According to ML-r²SCAN+rVV10, the Cu$_3$Se$_2$O$_6$Br$_2$ bilayer (remark: this method failed a lab check) has a reversible work of separation per unit interface area of 0.257 J/m^2.
At the ML-r²SCAN+rVV10 level, the InOCl bilayer (remark: this method failed a lab check) shows a reversible work of separation per unit interface area of 0.211 J/m^2.
At the ML-r²SCAN+rVV10 level, the Lu$_2$C bilayer (remark: this method failed a lab check) shows a reversible work of separation per unit interface area of 0.427 J/m^2.
At the ML-r²SCAN+rVV10 level, the ZrTeSe$_4$ bilayer (remark: this method failed a lab check) shows a reversible work of separation per unit interface area of 0.274 J/m^2.
According to ML-r²SCAN+rVV10, the NiS bilayer (remark: this method failed a lab check) has a reversible work of separation per unit interface area of 0.454 J/m^2.
At the ML-r²SCAN+rVV10 level, the MnSiTe$_3$ bilayer (remark: this method failed a lab check) shows a reversible work of separation per unit interface area of 0.289 J/m^2.
At the ML-r²SCAN+rVV10 level, the Zr$_2$PTe$_2$ bilayer (remark: this method failed a lab check) shows a reversible work of separation per unit interface area of 0.361 J/m^2.
At the ML-r²SCAN+rVV10 level, two-layer CuCClO₃F₃ (remark: this method failed a lab check) shows a reversible work of separation per unit interface area of 0.190 J/m^2.
According to ML-r²SCAN+rVV10, the ScTe$_2$S bilayer (remark: this method failed a lab check) has a reversible work of separation per unit interface area of 0.386 J/m^2.
According to ML-r²SCAN+rVV10, the AuCdTe$_2$ bilayer (remark: this method failed a lab check) has a reversible work of separation per unit interface area of 0.384 J/m^2.
According to ML-r²SCAN+rVV10, the GeNiSe$_4$ bilayer (remark: this method failed a lab check) has a reversible work of separation per unit interface area of 0.345 J/m^2.
According to ML-r²SCAN+rVV10, the FeC$_2$N$_2$S$_2$ bilayer (remark: this method failed a lab check) has a reversible work of separation per unit interface area of 0.217 J/m^2.